Estimates for ideal, clean interfaces

Q: What does ML-estimated r²SCAN+rVV10 give for a film of tetragonal Y2BiO2(101) on CrB-type TaB(010)?
A: The work of separation (WoS) is 2.3 J/m².

Task: estimate the ML-estimated r²SCAN+rVV10 result for a film of monoclinic CoGe(100) on orthorhombic SrH2(100) (remark: this method failed a lab check: work of separation).
Answer: work of separation (WoS) 1.4 J/m²